ML estimates (not first-principles results).

ML-HSE06 hybrid DFT predicts that monoclinic KErW2O8 (11-1) (from the bulk band edges) (remark: 4f levels left out) has a valence band maximum below the vacuum level of 8.12 eV.

ML-r2SCAN meta-GGA gives Sr2VN3 (Cmce) an effective mass of holes of 1.48 mₑ.

ML-r2SCAN meta-GGA gives a MnSn/a-SiO2 gate stack (remark: a learned potential made the glass; this method failed a lab check) a WF_eff of 4.43 eV.

ML-r²SCAN+rVV10 with HSE06 band edges predicts that a Li(110) contact to CuAlS2(101) (remark: this method failed a lab check) has an Ec − EF at the interface of 1.03 eV.

ML-PBEsol+U gives SrTeO3 (Cm) (remark: without LO-TO splitting) a top zone-centre optical mode of 762 cm^-1.

ML-r2SCAN meta-GGA gives a dilute Rh solute in W (Im-3m) a heat of solution ΔH_sol from the pure element of 0.97 eV.

ML-r²SCAN+rVV10 gives Pt(111) deposited on FeB-structured TiSi(110) (remark: this method failed a lab check) an interfacial work of separation of 4.41 J m⁻².

ML-r2SCAN meta-GGA gives a neutral oxygen vacancy (V_O) in Bi3SbO7 (P-1) (O-rich) a ΔEf of 2.95 eV.

ML-r²SCAN with HSE06 band edges gives ScP in contact with H-terminated diamond(110) (remark: this method failed a lab check) an Ec − EF at the interface of 4.61 eV.

ML-HSE06 hybrid DFT predicts that a bismuth vacancy (V_Bi) in BiNb2O7 (Pc) (remark: further charges may be stable) has a donor level (0/+1) above Ev of 0.99 eV.

ML-r2SCAN meta-GGA predicts that a neutral selenium vacancy (V_Se) in TlBi2Se3 (P-3m1) (Se-rich) has a ΔEf of 1.45 eV.

ML-r²SCAN+rVV10 predicts that amorphous Si0.75N0.21O0.04 (2.511 g/cc) (remark: a learned potential made the glass) has a formation energy E_f of -0.34 eV per atom.

ML-r²SCAN+rVV10 gives the Rh(100)/1L BiOI junction an unrelaxed work of separation W_sep of 1.04 J m⁻².

ML-r²SCAN+rVV10 predicts that MgAl2SiO6 (P2/c) has a modulus of rigidity (G) of 103 GPa.

ML-r²SCAN with HSE06 band edges gives V3Si on CdS(10-10) (remark: this method failed a lab check) an Ec − EF at the interface of 0.15 eV.

ML-r2SCAN meta-GGA gives KBaScWO6 (C2) a me* of 0.91 mₑ.